Machine-learning estimates, not calculations

HfO2 (P21/c), +3 state of interstitial Ru, monoclinic by ML-estimated r2SCAN -> rate-limiting migration barrier 3.36 eV
CdTe (F-43m), C_i, q = 0, zinc-blende by ML-estimated r2SCAN -> rate-limiting migration barrier 0.71 eV